| Crystal | Symmetry | System | Method | Remark | Result |
|---|---|---|---|---|---|
| Ni₁₃Fe₃ | P4/mmm | - | ML-r2SCAN | - | room-temperature resistivity 2.8 μΩ·cm |
| CoSbP | P2₁/c | tin incorporated on the phosphorus sublattice (Sn_P) | ML-HSE06 | further charges may be stable | (0/−) level relative to the valence band maximum 0.0 eV |
| GaN channel with an Y₀.₇La₀.₃O₁.₅ dielectric | - | - | ML-r2SCAN with hybrid band edges | a learned potential made the glass; this method failed a lab check | conduction band step from the semiconductor to the insulator 1.5 eV |
| Ba8Bi5S | I-4 | (130) surface | ML-r2SCAN | - | meta-GGA (r2SCAN) adsorption energy for *O -0.6 eV |
| WMoRaCl₂O₆ | P1 | - | ML-HSE06 | without LO-TO splitting | highest-frequency Γ mode without LO–TO splitting 1032 cm⁻¹ |
| KVO₃ (potassium metavanadate) | Amm2 | - | ML-r2SCAN | - | ε_inf 3.6 |
| Co₄RhMn₃ | P4/mmm | - | ML-PBEsol | - | room-temperature resistivity 17 μΩ·cm |
| Zn₂CdMgTe₄ | I-42m | lithium incorporated on the zinc sublattice (Li_Zn), in the growth limit that most favours this defect | ML-r2SCAN+rVV10 with HSE06 band edges | further charges may be stable | formation energy with the Fermi level at midgap 0.0 eV |
| PuS₂ (plutonium disulfide) | Pbca | (100) facet, from the bulk band edges | ML-r2SCAN+rVV10 | - | ionization energy 5.5 eV |
| IrBiSc₂Sr₃O₈ | P4/nmm | - | ML-r2SCAN | - | formation enthalpy -2.8 eV atom⁻¹ |
| WCrBr₂N₂O₂ | Pnma | - | ML-G0W0 with spin-orbit coupling | - | predicted band gap 2.1 eV |
| Co₁₂Nb | Fm-3m | - | ML-r2SCAN | - | bulk modulus 205 GPa |
| In₀.₇₅Al₀.₂₅As/AlAs heterojunction, pseudomorphic on GaSb(001) | - | - | ML-HSE06 with spin–orbit coupling | this method failed a lab check | valence band step from the second layer to the first layer 0.1 eV |
| kappa-aluminium oxide | - | magnesium incorporated on the aluminum sublattice (Mg_Al), in the growth limit that most favours this defect | ML-r2SCAN with HSE06 band edges | further charges may be stable | formation energy with the Fermi level at midgap -0.2 eV |
| SrZn4Se5 | Pmmn | (201) surface | ML-r2SCAN+U+rVV10 | - | E_surf 0.5 J/m^2 |
| amorphous Si55Ca45 oxynitride with 74% N | - | - | ML-r2SCAN | a learned potential made the glass | static dielectric constant 12 |
| CsCeC₂O₆ | C2/c | - | ML-r2SCAN+U+rVV10 | - | rigidity modulus 21 GPa |
| amorphous Zr0.7Zn0.3O1.24N0.31 on GaN | - | - | ML-r2SCAN with hybrid band edges | a learned potential made the glass; this method failed a lab check | conduction band step from the semiconductor to the insulator 0.9 eV |
| Hg₂In₃TlBr₁₆ | C2/m | - | ML-r2SCAN+U+rVV10 | - | effective mass of electrons 0.6 m_e |
| GaSb/Al0.6875Ga0.3125As0.4375Sb0.5625 on GaSb(110) | - | - | ML-HSE06 with spin–orbit coupling | this method failed a lab check | valence band step from the second layer to the first layer 0.5 eV |
| Nb4BBi2 | I4/m | (321) surface | ML-r2SCAN | - | E_surf 1.2 J/m^2 |
| PbHfO₃/SrZrO₃ heterojunction, pseudomorphic on PbSn₀.₅Ti₀.₅O₃(001) | - | - | an ML model of a dielectric-dependent hybrid with spin–orbit coupling | this method failed a lab check | conduction band step from the first layer to the second layer 1.2 eV |
| ZnSrF₄ | Cmc2₁ | - | ML-HSE06 | - | ε_inf 2.2 |
| SOBr₂ | P2₁/c | - | ML-r2SCAN+rVV10 | - | hole effective mass mp* 4 m_e |